Surrogate-model predictions

We ran ML-predicted r2SCAN+rVV10 on YbPd (110)/NaHF₂ (112̄0) (remark: this method failed a lab check: work of separation) and found that its interface separation energy is 0.84 J/m².
When Pm-3m TmAu(100) on Cmcm La3TaO7(100) is calculated with ML-predicted r2SCAN+rVV10 (remark: this method failed a lab check: work of separation), the interface separation energy is 1.39 J/m².
When Ti₂InN (0001)/SnSe (010) (Cmcm) is calculated with ML-predicted r2SCAN+rVV10 (remark: this method failed a lab check: work of separation), the interface separation energy is 2.93 J/m².
When Ti₂AlC (0001)/Cu₂CdSnS₄ (001) is calculated with ML-predicted r2SCAN+rVV10 (remark: this method failed a lab check: work of separation), the interface separation energy is 3.49 J/m².
We ran ML-predicted r2SCAN+rVV10 on a Hf (0001)/Zr-terminated Zr₂SnC (0001) (211 MAX structure) stack (remark: this method has passed no lab check, and failed one on pairs that react) and found that its work of interfacial separation per unit area is 3.64 J/m².
We ran ML-predicted r2SCAN+rVV10 on Te₃SeO₈ (001)/LiC (101) and found that its interface separation energy is 0.4 J/m².
When AgMg(110) on NiSi(111) (MnP structure) is calculated with ML-predicted r2SCAN+rVV10 (remark: this method has passed no lab check, and failed one on pairs that react), the work of interfacial separation per unit area is 2.33 J/m².
We ran ML-predicted r2SCAN+rVV10 on Tm (0001)/Na₂Se (111) (remark: this method failed a lab check: work of separation) and found that its interface separation energy is 0.62 J/m².
When Pa-3 CuS2(100) on P42/nmc ZrO2(001) is calculated with ML-predicted r2SCAN+rVV10 (remark: this method failed a lab check: work of separation), the interface separation energy is 0.38 J/m².
We ran ML-predicted r2SCAN+rVV10 on Lu (101̄0)/InSe (0001) (P6₃/mmc) (remark: this method failed a lab check: work of separation) and found that its interface separation energy is 2.34 J/m².
When a Sr (001)/Sn-terminated Zr₂SnC (0001) (211 MAX structure) stack is calculated with ML-predicted r2SCAN+rVV10 (remark: this method has passed no lab check, and failed one on pairs that react), the work of interfacial separation per unit area is 2.04 J/m².
We ran ML-predicted r2SCAN+rVV10 on SrPd₅ (0001)/CuBSe₂ (103) (remark: this method failed a lab check: work of separation) and found that its interface separation energy is 1.88 J/m².
We ran ML-predicted r2SCAN+rVV10 on Ta₂Se₃ (101̄)/CaO₂ (001) (remark: this method failed a lab check: work of separation) and found that its interface separation energy is 0.4 J/m².
When Ti₃B₄ (001)/Ta₃AlC₂ (0001) is calculated with ML-predicted r2SCAN+rVV10, the interface separation energy is 3.81 J/m².
When P63/mmc Ta4AlC3(0001) on Fm-3m Co2FeGa(100) is calculated with ML-predicted r2SCAN+rVV10, the interface separation energy is 5.03 J/m².
When In (001)/SrRuO₃ (010) is calculated with ML-predicted r2SCAN+rVV10, the interface separation energy is 1.68 J/m².
We ran ML-predicted r2SCAN+rVV10 on Na₂O (111)/Zn₂V₂O₇ (110) and found that its interface separation energy is 0.65 J/m².
We ran ML-predicted r2SCAN+rVV10 on Pm-3m CoGa(111) on P-3m1 SiTe2(0001) and found that its interface separation energy is 2.15 J/m².
We ran ML-predicted r2SCAN+rVV10 on an Ag (001)/LaInO₃ (010) (orthorhombic perovskite structure) stack (remark: this method failed a lab check: a work of adhesion's change between two substrates) and found that its work of interfacial separation per unit area is 1.62 J/m².
We ran ML-predicted r2SCAN+rVV10 on Li₂PdO₂ (001)/RuAl₂ (111) and found that its interface separation energy is 2.01 J/m².
When Yb (111)/GaP (110) is calculated with ML-predicted r2SCAN+rVV10 (remark: this method failed a lab check: work of separation), the interface separation energy is 1.69 J/m².
When CoB (110)/Ta₂B (001) is calculated with ML-predicted r2SCAN+rVV10, the interface separation energy is 5.94 J/m².
We ran ML-predicted r2SCAN+rVV10 on R-3m MoB2(10-11) on Imm2 Cu2GeTe3(121) and found that its interface separation energy is 2.2 J/m².
When cubic TaN (100)/HfH₂ (101) is calculated with ML-predicted r2SCAN+rVV10, the interface separation energy is 1.82 J/m².
When Fd-3m PrMg2(110) on Pm-3m FeRh(100) is calculated with ML-predicted r2SCAN+rVV10, the interface separation energy is 3.09 J/m².
We ran ML-predicted r2SCAN+rVV10 on Fm-3m VH2(111) on Fm-3m KH(110) (remark: this method failed a lab check: work of separation) and found that its interface separation energy is 0.39 J/m².
We ran ML-predicted r2SCAN+rVV10 on Fddd TiSi2(010) on P4/mmm FePt(101) and found that its interface separation energy is 3.42 J/m².
We ran ML-predicted r2SCAN+rVV10 on P63/mmc AuSn(0001) on Pnma Ni2Si(101) and found that its interface separation energy is 2.4 J/m².
We ran ML-predicted r2SCAN+rVV10 on TiAl₃ (001)/Sr₂Sn (001) (remark: this method failed a lab check: work of separation) and found that its interface separation energy is 1.49 J/m².
We ran ML-predicted r2SCAN+rVV10 on P42/nmc ZrO2(001) on Pna21 CdP2(010) and found that its interface separation energy is 0.57 J/m².
When Sr₃Ti₂O₇ (001)/Bi₂SiO₅ (100) is calculated with ML-predicted r2SCAN+rVV10, the interface separation energy is 1.44 J/m².
We ran ML-predicted r2SCAN+rVV10 on I4/m Hf5Te4(100) on F-43m CuI(110) (remark: this method failed a lab check: work of separation) and found that its interface separation energy is 0.54 J/m².